Estimates, from a fitted model

For each compound: ML-estimated transverse sound velocity v_T [km/s]; ML-estimated Debye temperature Θ_D [K]
Zr<sub>1.12</sub>Ir<sub>0.98</sub>Sb<sub>0.27</sub>Te<sub>0.63</sub> | 2.4 260
MoS<sub>0.5</sub>Se<sub>1.5</sub> | 2.4 270